compound	symmetry	case	method	remark	result
LiCuIn2Br4	No. 160	(10-14) facet	ML-r2SCAN+rVV10	-	surface formation energy 0.21 J/m²
Sr4BiS(BS3)3	No. 8	B-site vacancy, in the growth limit that most favours this defect	ML-r2SCAN with HSE06 band edges	further charges may be stable	defect formation energy at mid-gap 1.19 eV
YPd3–Si(111) interface, with Sb segregated at the interface	-	-	ML-DFT (r2SCAN)	-	interfacial energy per unit area (γ_int) 0.13 J/m²
SrCa2Pb4S7	No. 4	carriers: electrons	ML-HSE06 with spin-orbit coupling where it matters, over all directions	-	electron band mass 0.34 m₀